Surrogate-model predictions

compound & symmetry & system & theory & pair binding energy (Ag_Ge(-2) + Ga_Ge(-1) → Ag_Ge–Ga_Ge(-3)) [eV] \\
\hline
rutile GeO2 & P42/mnm & Ga_Ge substitutional defect and Ag on the Ge sublattice on neighbouring sites & estimated HSE06 & -0.52 \\